Values estimated by a neural network for real and hypothetical materials (not calculations).

The (100) face of orthorhombic NiSi2N3 (space group Cmc21, No. 36) (from the bulk band edges) was studied in ML-HSE06, where its VBM depth below vacuum equals 6.28 eV.

The (110) face of monoclinic Sc2B3PS10 (space group P2, No. 3) (from the bulk band edges) was studied in ML-HSE06, where its VBM depth below vacuum equals 6.96 eV.

Within ML-r²SCAN+rVV10, the (100) face of tetragonal NaSi3As3 (space group P43212, No. 96) (from the bulk band edges) is found to have a VBM depth below vacuum of 4.80 eV.

Within ML-r²SCAN, the (001) face of triclinic MoY2Ba3O9 (space group P-1, No. 2) (from the bulk band edges) is found to have a VBM depth below vacuum of 4.44 eV.

The (131) face of monoclinic RbCs2BAs2 (space group C2/c, No. 15) (from the bulk band edges) was studied in ML-r²SCAN+rVV10, where its VBM depth below vacuum equals 2.81 eV.

Within ML-r²SCAN, the (10-1) face of monoclinic Ti2AgSb2Rh (space group P21, No. 4) (from the bulk band edges) is found to have a VBM depth below vacuum of 4.44 eV.

The (101) face of tetragonal Nb2BeB4O12 (space group I41/amd, No. 141) (from the bulk band edges) was studied in ML-r²SCAN, where its VBM depth below vacuum equals 7.51 eV.

Within ML-HSE06, the (111) surface of KYZnSe3 (space group Cmcm) (from the bulk band edges) is found to have a VBM depth below vacuum of 5.46 eV.